These calculated values have been blurred a little, so none is exact

| Crystal | Case | Functional | Remark | Result |
|---|---|---|---|---|
| m-HfO2 | Sn substituting for Hf next to interstitial N | approximate HSE06 | Sn_Hf–N_i(+5) may not be converged; N_i can rearrange into a lower defect | binding energy (attraction positive) for Sn_Hf(+1) + N_i(+3) + h⁺ → Sn_Hf–N_i(+5) 0.34 eV |
| sapphire (Al2O3) | C on O's site next to interstitial Cu | approximate HSE06 | C_O–Cu_i(+4) may not be converged; the host may rearrange around C_O–Cu_i(+3); a level of C_O–Cu_i may be missing | +4/+3 charge-state transition energy above the VBM 2.28 eV |
| 4H-SiC | Ge on Si's site next to a vacancy of C | approximate HSE06 | - | pair binding energy (Ge_Si(0) + v_C(+1) → Ge_Si–v_C(+1)) 0.4 eV |